Compound	Theory	Remark	Static dielectric constant
non-crystalline La2O3-TiO2-Lu2O3 (33.6 mol% La2O3 and 6.3 mol% Lu2O3, balance TiO2)	ML-r²SCAN	a learned potential made the glass	23.2
amorphous Bi26Sb10Se51Te13	ML-r²SCAN	a learned potential made the glass	30.5
non-crystalline S70Ti17As13	ML-r²SCAN	a learned potential made the glass	12.1
non-crystalline Nb2O5/Bi2O3-doped SiO2 (10.5 mol% Nb2O5 and 5.8 mol% Bi2O3)	ML-r²SCAN	a learned potential made the glass	6.40
non-crystalline Ti0.57Zr0.43O2	ML-r²SCAN	a learned potential made the glass	27.5
non-crystalline P39Ga32As29	ML-r²SCAN	a learned potential made the glass	14.5
non-crystalline Na2O-Ga2O3-SiO2-ZrO2 (26.8 mol% Na2O, 23.2 mol% ZrO2 and 18.1 mol% Ga2O3, balance SiO2)	ML-r²SCAN	a learned potential made the glass	9.3
non-crystalline Zr0.67Al0.33OxNy (N/(N+O) = 0.51)	ML-r²SCAN	a learned potential made the glass	23.2
non-crystalline WO3-doped Bi2O3 (19.8 mol% WO3)	ML-r²SCAN	a learned potential made the glass	26.4
non-crystalline P2O5-SiO2 (37.4 mol% SiO2, balance P2O5)	ML-r²SCAN	a learned potential made the glass	4.78
non-crystalline N36H35Zr19Nb10 (density 2.545 g/cm³)	ML-r²SCAN	a learned potential made the glass	17.9
amorphous Si33Sb17As9S41	ML-r²SCAN	a learned potential made the glass	9.6